* Ag₆MnSi₄ in P6̄m2, #187, neutral silver vacancy, Ag-rich chemical potentials: ML-r2SCAN formation energy E_f 0.3 eV